ML estimates for real and hypothetical materials (not calculations):

At the ML-r2SCAN+rVV10 level, monolayer GeS on Cu3Au(111) shows an energy per unit area to separate the interface into unrelaxed slabs of 1.0 J/m2.